Wherever a method is named below, the value is a machine-learned estimate of what it would give, not a calculation or measurement. Some random noise has been added.

We consider Ba on Sn's site next to H on O's site in rutile SnO2 (P42/mnm), for which the estimated DFT-HSE06 binding energy of the complex (neutral defects, energy released on pairing) is 1.8 eV.
Going by estimated r2SCAN+rVV10, the separation energy per unit area (after relaxation, impurity kept on the side that minimizes the energy) for CuAu (101) deposited over 3.4e14 fluorine atoms per square centimetre on TiSi (210) (remark: this method has passed no lab check, and failed one on pairs that react) should be about 1.4 J/m2.
For a system consisting of a complex of H at an interstitial site and S at an interstitial site (H$_{\mathrm{i}}$–S$_{\mathrm{i}}$) in tetragonal SrTiO$_{3}$ (I4/mcm), the estimated DFT-HSE06 E$_{b}$ (neutral pair from neutral constituents, energy cost of separating the pair) is about 2.7 eV.
Within the estimated DFT-r2SCAN approximation, the segregation energy per dopant atom for the alpha-FeSi2 (tetragonal)/Si (100) heterointerface hosting a substitutional aluminum atom (remark: an idealized interface) takes the value about -1.73 eV.
Estimated DFT-HSE06 puts the pair binding strength (energy by which the neutral pair lies below its separate neutral constituents) for nickel occupying one Mo site directly beside substitutional nickel on the Mo site in single-layer MoS2 at 1.12 eV.
What does estimated DFT-HSE06 give for the complex binding energy (neutral pair from neutral constituents, positive = bound) of a complex of a Mn substitutional and a Pd substitutional in diamond-cubic Ge? about 0.6 eV.
The estimated DFT-r2SCAN functional places the solute segregation energy (energy with the dopant at its preferred interface site less that with it in the semiconductor) for the LaSi2/Ge (100) interface with carbon on a host lattice site (remark: an idealized interface) at -1.26 eV.
Next is a Ta substitutional on Ge next to a F substitutional on Si in zincblende SiGe (chemically ordered alloy), where estimated DFT-HSE06 puts the binding energy (positive if they attract) (between neutral defects) at 2.6 eV.
The estimated DFT-r2SCAN data give the relaxed work of separation for the K (110)/Ti-terminated Ti2AlN (0001) interface after the addition of boron impurities at 7.8e14 cm⁻² (remark: not checked against measurements) as 1.3 J/m2.
For a system consisting of Rh (111) on Ta-terminated tungsten carbide-type TaN (0001) with an amount of oxygen equivalent to 1/4 ML trapped beneath the film (remark: not checked against measurements), the estimated DFT-r2SCAN relaxed work of separation (cost per unit area of detaching the film, with the impurity on the more favourable face) is 3.68 J/m2.
For a system consisting of the lanthanum–ruthenium complex (La_Sc–Ru_i) in cubic scandium oxide, the estimated DFT-HSE06 binding energy (positive means attraction) for neutral pair from neutral constituents is 0.6 eV.
Density functional theory with estimated DFT-HSE06 puts the pair binding energy (positive = bound) for neutral pair from neutral constituents for O at an interstitial site paired with Se replacing N (O_i–Se_N) in 2H-aluminum nitride at 3.1 eV.
Applied to an interstitial silver atom held at a cluster of four Al substituted next to a vacancy in diamond-cubic Ge (Fd-3m), estimated DFT-HSE06 gives the sequential binding energy (energy with which the preformed neutral cluster holds one further neutral interstitial) as 2.6 eV.
